Machine-learning estimates, not calculations

Pm-3m YPt3(100)/Fd-3m MgAl2O4(100) by ML-r²SCAN+rVV10 (remark: this method failed a lab check: work of separation) => work of separation 2.3 J/m²
Pm-3m ScPt3(111) on Pm-3m BaMoO3(100) by ML-r²SCAN+rVV10 => work of separation 2.3 J/m²
I4/mmm VNi3(001)/R-3m RbSmS2(11-20) by ML-r²SCAN+rVV10 (remark: this method failed a lab check: work of separation) => work of separation 1.9 J/m²
Pm-3m CoAl(110)/Cmc21 Ag2GeS3(100) by ML-r²SCAN+rVV10 (remark: this method failed a lab check: work of separation) => work of separation 1.6 J/m²
Fm-3m Au(110)/R-3m Ti8C5(0001) by ML-r²SCAN+rVV10 => work of separation 4.1 J/m²
P63mc MoN(11-20) on P-6m2 WN(10-12) by ML-r²SCAN+rVV10 => work of separation 4 J/m²
Im-3m W(111) on F-43m GaSb(111)B by ML-r²SCAN+rVV10 (remark: this method failed a lab check: work of separation) => work of separation 3.4 J/m²
F-43m VFeSb(110)/Pm-3m KMgF3(100) by ML-r²SCAN+rVV10 => work of separation 0.5 J/m²